Mo2B on Si(100) / ML-r²SCAN with HSE06 band edges (remark: this method failed a lab check) / ΦBn: 0.48 eV
Pt (P63/mmc), isolated P solute atom / ML-r²SCAN / impurity solution energy relative to its pure element: 0.02 eV
RbCu3Te2 (C2/m), missing Te atom / ML-HSE (remark: further charges may be stable) / (+1/0) donor level above the valence band: 0.20 eV
BaCO3(101)/AlGa3N4(010) [wurtzite (11-20)] / ML-r²SCAN+rVV10 (remark: this method failed a lab check) / W_sep: 0.84 J m⁻²